{"compound": "WK3O5", "space_group": "P-4", "system": "300 K", "method": "ML-r²SCAN", "lattice thermal conductivity κl in the absence of isotopic disorder [W m⁻¹ K⁻¹]": 0.69}
{"compound": "CaRhB2O6", "space_group": "R-3", "method": "ML-HSE", "predicted band gap Eg [eV]": 1.54}
{"compound": "HSbS3(001)", "space_group": "P21/m", "method": "ML-r2SCAN+rVV10", "ionization potential (IP) [eV]": 5.91}
{"compound": "beryllium silicon nitride (BeSiN2)", "space_group": "Pna21", "method": "ML-GW (G0W0 from r2SCAN)", "predicted band gap Eg [eV]": 7.55}
{"compound": "GeS2(001) [P21/c]/ZrO2(100) [Pca21] stack", "method": "ML-r2SCAN+rVV10 with HSE06 band edges", "hole barrier from GeS2 into ZrO2 [eV]": 0.89}
{"compound": "Sm2ErYP4", "space_group": "Cm", "method": "ML-r2SCAN, quasi-harmonic to first order", "mean linear thermal expansion coefficient at room temperature from r2SCAN [ppm/°C]": 9.2}
{"compound": "Rh2GaNa6(01-12)", "space_group": "R-3m", "method": "ML-r2SCAN+rVV10", "WF [eV]": 2.58}
{"compound": "rubidium carbonate (Rb2CO3)", "space_group": "C2/m", "system": "(001) facet, from the bulk band edges", "method": "ML-HSE", "ionization potential (IP) [eV]": 4.32}